Estimated by a model fitted to DFT

Bi2TeO6 (110) on NiCl2 (0001) by ML-estimated r2SCAN+rVV10 → work of separation 0.26 J/m²
La (111)/molybdenum disilicide-structured WSi2 (101) interface by ML-estimated r2SCAN+rVV10 (remark: this method has passed no lab check, and failed one on pairs that react) → work of separation 3.15 J/m²
Zr5Al3C (0001) on Ta4N5 (100) by ML-estimated r2SCAN+rVV10 → work of separation 3.38 J/m²
V3Si (100) on CaSe (100) by ML-estimated r2SCAN+rVV10 (remark: this method failed a lab check: work of separation) → work of separation 1.05 J/m²